monolayer PbI2 on Ir(111) was studied in ML-r2SCAN+rVV10, where its unrelaxed work of separation equals 0.45 J/m².
Co4Ag3F14 in Pnma was studied in ML-r2SCAN+U, where its mean linear thermal expansion at 300 K equals 17.7 ppm/K.
The (111) surface plane of Cu2MgBa2 in #127 was studied in ML-r²SCAN, where its work function equals 2.44 eV.
Within ML-HSE06 + spin-orbit coupling, the interface of GaAs0.3125Sb0.6875 with Cd0.8125Mg0.1875S on Hg0.25Mg0.75Se(001) (remark: this method failed a lab check) is found to have an electron barrier from the first layer into the second of -0.28 eV.
Sc4GeCo in #164 was studied in ML-r²SCAN, where its predicted band gap equals 0.00 eV.
Ca2La3SiRh3Au3 in P4/mbm was studied in ML-r²SCAN, where its predicted band gap equals 0.00 eV.
Within ML-r²SCAN, MgZnO2 in Cc (remark: without LO-TO splitting) is found to have a highest zone-center phonon frequency of 572 cm⁻¹.
Within ML-HSE06, CoSrNiF6 in #163 is found to have an electronic permittivity of 2.16.
The (001) surface plane of GaCrMn2 in #123 was studied in ML-r²SCAN, where its work function equals 4.08 eV.
crystalline ZrTi on top of a-ZrO2 was studied in ML-r²SCAN (remark: a learned potential made the glass; this method failed a lab check), where its effective work function equals 3.60 eV.
Within ML-r²SCAN, SrCa2GeS4 in P21/c is found to have an electronic permittivity by r2SCAN of 5.45.
P-3m1 PtSe2(0001) on P-421m BaS3(001) was studied in ML-r2SCAN+rVV10 with HSE06 band edges (remark: this method failed a lab check), where its electron barrier equals 0.84 eV.
Within ML-r2SCAN+rVV10, CoSiTe3 in #148 is found to have a hole mass of 0.76 m_e.
The (2-1-13) surface plane of V3TaLi4O12 in #146 was studied in ML-r²SCAN, where its surface energy equals 0.81 J/m².
Within ML-r²SCAN, the (0001) surface plane of Hg5Ni3Na in #191 is found to have a work function of 3.46 eV.
the monolayer MoS2/a-Ge0.8Co0.2O1.9 interface was studied in ML-r2SCAN with hybrid band edges (remark: a learned potential made the glass; this method failed a lab check), where its electron barrier equals 0.77 eV.